Surrogate-model predictions

Q: What does ML-estimated HSE06 give for a substitutional Mg impurity at the Hf site next to a vanadium interstitial in monoclinic HfO₂ (remark: shallow levels aren't counted)?
A: The (0/-1) defect level above the top of the valence band is 3.86 eV.

Task: estimate the ML-predicted HSE06 result for carbon replacing an oxygen atom paired with interstitial nickel in hexagonal La2O3 (P-3m1) (remark: shallow levels aren't counted).
Answer: thermodynamic 0/-1 level above the valence band 3.4 eV

Q: What does surrogate HSE06 give for the nearest-neighbour pair of Y at a site normally held by Zr and N substituting for O in HfZrO4 (Pc) (an ordered alloy) (remark: shallow levels aren't counted)?
A: The ε(+4/+3) − E_V is 1.25 eV.

Task: estimate the estimated HSE06 result for a B_N substitution next to Zn at a B site in h-BN (remark: shallow levels aren't counted).
Answer: -2/-3 level, VBM-referenced 5.2 eV

Task: estimate the surrogate HSE06 result for the first-neighbour pair formed by one Li atom in place of a host Si atom and a vacancy on the Si sublattice in β-Si3N4 (remark: shallow levels aren't counted).
Answer: -4/-5 thermodynamic level (from VBM) 3.4 eV